Learned estimates of DFT results for real and hypothetical materials (not first-principles results):

Within ML-GGA-PBEsol, the (110) facet of Sc₂Mo₂C₃ in C2/m is found to have a surface energy per unit area of 2.36 J m⁻².

The (010) facet of Zn₃Se₂S in Cmc2₁ was studied in ML-r2SCAN+rVV10, where its surface energy per unit area equals 0.53 J m⁻².